Zn2GeO4 (space group Imma), O vacancy (Vac_{O}) diffusion, ion charge: -2, path: the easiest; ML-r2SCAN on a learned potential's paths; migration barrier: 1.0 eV
In3BiSb2Se6S3 (space group Pnma), interstitial In (In_{i}) diffusion, ion charge: 3, path: the easiest; ML-r2SCAN+rVV10 on a learned potential's paths; migration barrier: 0.7 eV
LiAl2O4 (space group Pnma), O vacancy (Vac_{O}) diffusion, ion charge: -2, path: the easiest; ML-HSE06 on a learned potential's paths; migration barrier: 0.8 eV
Zn8Pd9Pb3O32 (space group C2), Zn migration by the vacancy mechanism, charge: 2, path: the easiest; ML-r2SCAN on a learned potential's paths; migration barrier: 1.1 eV
Li2Ru2B3 (space group I4/mmm), interstitial Ru (Ru_{i}) diffusion, path: the easiest; ML-r2SCAN on a learned potential's paths; migration barrier: 1.0 eV
HfZr2Ga4C6 (space group Cm), interstitial Ga (Ga_{i}) diffusion, path: the easiest; ML-r2SCAN on a learned potential's paths; migration barrier: 0.7 eV
CdZn4Te5 (space group I-4m2), Zn vacancy (Vac_{Zn}) diffusion, ion charge: 2, path: the easiest; ML-HSE06 on a learned potential's paths; migration barrier: 1.3 eV
CaSeO4 (space group P-1), Ca vacancy (Vac_{Ca}) diffusion, ion charge: 2, path: the easiest; ML-HSE06 on a learned potential's paths; migration barrier: 1.4 eV
SrO (space group P4/nmm), Sr vacancy (Vac_{Sr}) diffusion, ion charge: 2, path: the easiest; ML-r2SCAN+rVV10 on a learned potential's paths; migration barrier: 1.2 eV
AlGaN2 (space group P-1), interstitial Ga (Ga_{i}) diffusion, ion charge: 3, path: the easiest; ML-HSE06 on a learned potential's paths; migration barrier: 0.9 eV
GaAsO4 (space group I-4), O migration by the interstitial mechanism, charge: 2, path: the easiest; ML-r2SCAN on a learned potential's paths; migration barrier: 0.9 eV
Be2Cd3Te2Se3 (space group P1), Se vacancy (Vac_{Se}) diffusion, ion charge: -2, path: the easiest; ML-r2SCAN on a learned potential's paths; migration barrier: 1.5 eV
Gd3ZnAlS7 (space group P63), interstitial Zn (Zn_{i}) diffusion, ion charge: 1, path: the easiest; ML-r2SCAN on a learned potential's paths; migration barrier: 0.4 eV
Cd2TeSe (space group Pna21), Te vacancy (Vac_{Te}) diffusion, ion charge: 2, path: the easiest; ML-r2SCAN+rVV10 on a learned potential's paths; migration barrier: 1.1 eV
Ti12Ir3As (space group Pmmm), Ti vacancy (Vac_{Ti}) diffusion, path: the easiest; ML-r2SCAN on a learned potential's paths; migration barrier: 0.6 eV
Ba5Sc4CdO12 (space group P-3), O vacancy (Vac_{O}) diffusion, ion charge: -2, path: the easiest; ML-r2SCAN on a learned potential's paths; migration barrier: 0.6 eV